Machine-learning estimates, not calculations

Crystal  Space group  Case  Theory  Remark  Result
bixbyite In2O3  -  vacancy left by a missing O atom immediately neighbouring the W-on-In substitution  ML-HSE06  -  complex binding energy for total charge +5 -1.79 eV
4H-SiC  P63mc  In_Si substitutional defect and the N_i defect side by side  surrogate HSE06  -  binding energy of the pair in charge state 0 0.78 eV
wurtzite GaN  P63mc  F on N's site next to interstitial Na  ML-predicted HSE06  -  binding energy, neutral complex from neutral partners 0.44 eV
tetragonal ZrO2  -  Mg_Zr with a neighbouring V_Zr, q = -6  ML-estimated r2SCAN  -  energy barrier for diffusion (excluding formation) 2.56 eV
hafnon, HfSiO4  -  nearest-neighbor pair of a manganese interstitial and lanthanum substituting for hafnium  ML-predicted HSE06  shallow levels aren't counted  ε(+3/+2) − E_V 1.53 eV
hexagonal La2O3  -  Fe occupying one La site immediately neighbouring Hf on the La sublattice  surrogate HSE06  shallow levels aren't counted  transition level below conduction band (-2/-4) 0.23 eV
HfO2  Pca21  Be replacing a Hf atom paired with a Ta atom occupying a Hf site  ML-predicted HSE06  -  binding energy for Be_Hf(0) + Ta_Hf(+1) → Be_Hf–Ta_Hf(+1) 0.49 eV
zinc-blende InP  -  Fe on In's site next to interstitial Co  ML-estimated HSE06  shallow levels aren't counted  +1/0 level, VBM-referenced 0.59 eV
zinc-blende GaAs  -  complex of barium on the gallium site and a zinc atom occupying a gallium site  estimated HSE06  shallow levels aren't counted  ε(+1/0) referenced to the valence band edge 0.04 eV
Au  -  He_i, fcc  ML-r2SCAN  -  hopping barrier for long-range diffusion 0.28 eV
silicon  -  substitutional As on the Si site next to Li at an interstitial site  surrogate HSE06  shallow levels aren't counted  +2/0 level, VBM-referenced 0.89 eV
rutile SnO2  -  1NN complex of substitutional S on the O site with one Mg atom in place of a host Sn atom  estimated HSE06  shallow levels aren't counted  energy of the +5/+4 transition above the valence band top 0.51 eV
h-BN  -  Ti at a site normally held by B directly beside substitutional Se on the N site  ML-predicted HSE06  shallow levels aren't counted  thermodynamic +1/0 level above the valence band 2.94 eV
cubic BAs  F-43m  Mn substituting for B next to substitutional N on the As sublattice  surrogate HSE06  shallow levels aren't counted  transition level above valence band (0/-1) 1.51 eV
α-Al2O3  R-3c  1NN complex of a single Nb atom replacing Al with one Zr atom in place of a host Al atom  ML-HSE06  -  pair binding energy (Nb_Al(-1) + Zr_Al(0) → Nb_Al–Zr_Al(-1)) 1.69 eV
WS2  -  Cu interstitial in charge state +2, bulk 2H  ML-predicted r2SCAN  -  activation energy for migration 0.61 eV